Estimated by a model fitted to DFT

monoclinic hafnium oxide (space group No. 14), interstitial indium diffusion, charge state +1 / surrogate r²SCAN / migration barrier 2.22 eV
SiO2 (space group P3221), Ag migration by the interstitial mechanism, α-quartz, charge +2 / ML-estimated r²SCAN / migration barrier 0.2 eV
hexagonal gallium nitride, substitutional aluminum impurity at the gallium site neighboring a substitutional lanthanum impurity at the gallium site / ML-HSE06 (remark: shallow levels aren't counted) / (0/+) charge transition level above the VBM 0.22 eV
monoclinic zirconia (space group No. 14), substitutional strontium impurity at the zirconium site neighboring a substitutional tungsten impurity at the zirconium site / estimated HSE06 (remark: shallow levels aren't counted) / (0/2+) charge transition level above the VBM 0.88 eV
4H-silicon carbide (space group No. 186), substitutional arsenic impurity at the silicon site neighboring a substitutional sulfur impurity at the carbon site / estimated HSE06 / pairing energy for (As_Si–S_C) (q = +1) formed from As_Si (q = +1) + S_C (q = 0) (positive if bound) 1.05 eV